## La₃Cr₂O₆ in I4/mmm
ML-r2SCAN meta-GGA results
average interband ε₂ between 800 and 2500 nm: 0.6

## Nb₆Mo₅Ni in Immm
ML-r2SCAN meta-GGA results
average interband ε₂ between 800 and 2500 nm: 69.2